Estimates for ideal, clean interfaces

crystal & method & remark & work of separation [J/m²] \\
\hline
Ta(110)/SrVO$_{3}$(110) stack & ML-estimated r2SCAN+rVV10 & this method has passed no lab check, and failed one on pairs that react & 2.7 \\
hexagonal Ti$_{5}$Si$_{3}$(0001)/C15 YRh$_{2}$(100) stack & ML-estimated r2SCAN+rVV10 & - & 4.4 \\
Pm-3m VTc(110) on R-3m MgAl2Se4(0001) & ML-estimated r2SCAN+rVV10 & this method failed a lab check: work of separation & 0.8 \\
cubic CoSi$_{2}$(111)/cubic Ba$_{3}$SnO(111) stack & ML-estimated r2SCAN+rVV10 & - & 2.1 \\